# Learned estimates of DFT results for possibly hypothetical materials (not first-principles results)

We ran ML-r2SCAN with HSE06 band edges on the V2C/InGaAs2(110) contact (remark: this method failed a lab check) and found that its electron barrier height is -0.20 eV.